Surrogate-model predictions for known or invented materials.

We ran ML-r2SCAN+rVV10 with HSE06 band edges on Ni(111) deposited on thortveitite-type Sc2Si2O7(111) and found that its Schottky barrier Φn is 2.3 eV. When Cu(001) deposited on TiO2(101) (rutile type) is calculated with ML-r2SCAN+rVV10 with HSE06 band edges, the Schottky barrier Φn is 0.4 eV. When Co(0001) deposited on In2O3(01−12) (corundum type) is calculated with ML-r2SCAN+rVV10 with HSE06 band edges, the Schottky barrier Φn is -0.3 eV. When Ag(001) deposited on TiO2-terminated cubic perovskite-type SrTiO3(001) is calculated with ML-r2SCAN+rVV10 with HSE06 band edges, the Schottky barrier Φn is 0.2 eV. When Sn(100) deposited on GeO2(110) (rutile type) is calculated with ML-r2SCAN+rVV10 with HSE06 band edges, the Schottky barrier Φn is 0.5 eV. We ran ML-r2SCAN+rVV10 with HSE06 band edges on Al(111) deposited on ilmenite-type MgTiO3(0001) and found that its Schottky barrier Φn is 0.9 eV. When AgMg(110) deposited on rock salt-type KCl(110) is calculated with ML-r2SCAN+rVV10 with HSE06 band edges, the Schottky barrier Φn is 2.0 eV. When TiN(001) deposited on HfO2(001) (baddeleyite type) is calculated with ML-r2SCAN+rVV10 with HSE06 band edges, the Schottky barrier Φn is 1.2 eV.